Surrogate-model predictions

{"compound": "monoclinic HfO2", "space_group": "P21/c", "system": "La atom occupying a Hf site next to Na on the Hf site", "method": "surrogate HSE06", "remark": "shallow levels aren't counted", "energy of the -2/-4 transition above the valence band top [eV]": 2.14}